Within ML-r²SCAN+rVV10, glassy Y–Si–Sb–Se (19 at.% Y, 26 at.% Si, 32 at.% Sb and 23 at.% Se) (remark: a learned potential made the glass) is found to have a Young's modulus of 46.0 GPa.
Interstitial Cl in silicon disulfide (P-3m1, No. 164) was studied in an ML model of the study of a defect (r²SCAN+rVV10, against HSE06's band edges) (remark: further charges may be stable), where its defect's formation energy in mid-gap, under the growth that favours it equals 3.20 eV.